Machine-learning estimates, not calculations

{"compound": "monoclinic HfO2", "space_group": "P21/c", "system": "N_i defect in the first coordination shell of As occupying one O site", "method": "ML-HSE06", "binding energy (positive if they attract) (As_O(-1) + N_i(-1) → As_O–N_i(-2)) [eV]": 0.17}
{"compound": "elemental silicon-I", "system": "F in an interstitial position next to vanadium in an interstitial position", "method": "estimated HSE06", "Eb (F(i)⁺¹ + vanadium(i)⁰ ⇌ (F(i)–vanadium(i))⁺¹, energy cost of separating the pair) [eV]": 1.35}